Task: estimate the ML-r2SCAN+rVV10 with HSE06 band edges result for 1L-PdSe2 supported on Ir (111) (remark: this method failed a lab check).
Answer: n-type SBH 1.06 eV

Task: estimate the ML-r2SCAN+rVV10 with HSE06 band edges result for 1L-SnS2 supported on Mg (0001) (remark: this method failed a lab check).
Answer: n-type SBH 0.50 eV

Q: What does ML-r2SCAN+rVV10 with HSE06 band edges give for 1L-α-In2Se3 (tetrahedral In down) supported on Ni (100) (remark: this method failed a lab check)?
A: The n-type SBH is 0.23 eV.

Q: What does ML-r2SCAN+rVV10 with HSE06 band edges give for 1L-MoTe2 supported on Au (110) (remark: this method failed a lab check)?
A: The n-type SBH is 0.54 eV.

Task: estimate the ML-r2SCAN+rVV10 with HSE06 band edges result for 1L-h-BN supported on Co (0001) (remark: this method failed a lab check).
Answer: n-type SBH 2.11 eV

Task: estimate the ML-r2SCAN+rVV10 with HSE06 band edges result for 1L-GaSe supported on PdTe2 (remark: this method failed a lab check).
Answer: n-type SBH 1.32 eV

Q: What does ML-r2SCAN+rVV10 with HSE06 band edges give for 1L-HfSe2 supported on Os (10-10) (remark: this method failed a lab check)?
A: The n-type SBH is 0.35 eV.

Q: What does ML-r2SCAN+rVV10 with HSE06 band edges give for 1L-α-In2Se3 (octahedral In down) supported on Ru (11-20) (remark: this method failed a lab check)?
A: The n-type SBH is -0.05 eV.

Task: estimate the ML-r2SCAN+rVV10 with HSE06 band edges result for monolayer ZrSe2 on Td-WTe2 (remark: this method failed a lab check).
Answer: n-type SBH 0.22 eV

Q: What does ML-r2SCAN+rVV10 with HSE06 band edges give for monolayer SnSe2 on AuAl2(111) (remark: this method failed a lab check)?
A: The n-type SBH is 0.07 eV.

Q: What does ML-r2SCAN+rVV10 with HSE06 band edges give for 1L-WSSe (S side down) supported on RuAl (110) (remark: this method failed a lab check)?
A: The n-type SBH is 0.70 eV.

Task: estimate the ML-r2SCAN+rVV10 with HSE06 band edges result for 1L-GaSe supported on WSi2 (110) (remark: this method failed a lab check).
Answer: n-type SBH 0.68 eV

Task: estimate the ML-r2SCAN+rVV10 with HSE06 band edges result for 1L-MoSe2 supported on NbS2 (remark: this method failed a lab check).
Answer: n-type SBH 1.76 eV

Task: estimate the ML-r2SCAN+rVV10 with HSE06 band edges result for monolayer h-BN on Hf(0001) (remark: this method failed a lab check).
Answer: n-type SBH 2.02 eV

Q: What does ML-r2SCAN+rVV10 with HSE06 band edges give for 1L-BiOCl supported on VTe2 (remark: this method failed a lab check)?
A: The n-type SBH is 0.18 eV.

Task: estimate the ML-r2SCAN+rVV10 with HSE06 band edges result for monolayer SnO on MoSi2(110) (remark: this method failed a lab check).
Answer: n-type SBH 1.62 eV

Q: What does ML-r2SCAN+rVV10 with HSE06 band edges give for 1L-WSi2N4 supported on PdTe2 (remark: this method failed a lab check)?
A: The n-type SBH is 1.73 eV.

Q: What does ML-r2SCAN+rVV10 with HSE06 band edges give for 1L-HfS2 supported on Ti3C2Cl2 (remark: this method failed a lab check)?
A: The n-type SBH is 0.24 eV.

Task: estimate the ML-r2SCAN+rVV10 with HSE06 band edges result for 1L-phosphorene supported on Ru (0001) (remark: this method failed a lab check).
Answer: n-type SBH 0.51 eV

Q: What does ML-r2SCAN+rVV10 with HSE06 band edges give for 1L-ZrS3 supported on Nb2CS2 (remark: this method failed a lab check)?
A: The n-type SBH is 1.04 eV.

Q: What does ML-r2SCAN+rVV10 with HSE06 band edges give for monolayer MoSi2N4 on TiN(100) (remark: this method failed a lab check)?
A: The n-type SBH is -0.09 eV.

Q: What does ML-r2SCAN+rVV10 with HSE06 band edges give for 1L-MoSSe (Se side down) supported on Cd (10-10) (remark: this method failed a lab check)?
A: The n-type SBH is 0.68 eV.

Task: estimate the ML-r2SCAN+rVV10 with HSE06 band edges result for 1L-PtSe2 supported on Ru (11-20) (remark: this method failed a lab check).
Answer: n-type SBH 1.53 eV

Q: What does ML-r2SCAN+rVV10 with HSE06 band edges give for 1L-ZrS2 supported on Rh (111) (remark: this method failed a lab check)?
A: The n-type SBH is 0.64 eV.

Task: estimate the ML-r2SCAN+rVV10 with HSE06 band edges result for 1L-SnSe2 supported on Cu (110) (remark: this method failed a lab check).
Answer: n-type SBH 0.22 eV

Task: estimate the ML-r2SCAN+rVV10 with HSE06 band edges result for monolayer BiOBr on Ni(111) (remark: this method failed a lab check).
Answer: n-type SBH -0.49 eV

Q: What does ML-r2SCAN+rVV10 with HSE06 band edges give for 1L-SnO supported on Mg (10-10) (remark: this method failed a lab check)?
A: The n-type SBH is 1.48 eV.

Q: What does ML-r2SCAN+rVV10 with HSE06 band edges give for 1L-PtS2 supported on Mo (111) (remark: this method failed a lab check)?
A: The n-type SBH is 1.74 eV.

Task: estimate the ML-r2SCAN+rVV10 with HSE06 band edges result for monolayer MoS2 on Pt(110) (remark: this method failed a lab check).
Answer: n-type SBH 0.89 eV

Q: What does ML-r2SCAN+rVV10 with HSE06 band edges give for 1L-InSe supported on TaN (110) (remark: this method failed a lab check)?
A: The n-type SBH is 0.99 eV.

Q: What does ML-r2SCAN+rVV10 with HSE06 band edges give for monolayer phosphorene on AuIn2(111) (remark: this method failed a lab check)?
A: The n-type SBH is 0.37 eV.

Task: estimate the ML-r2SCAN+rVV10 with HSE06 band edges result for 1L-SnSe2 supported on Nb2CS2 (remark: this method failed a lab check).
Answer: n-type SBH 0.64 eV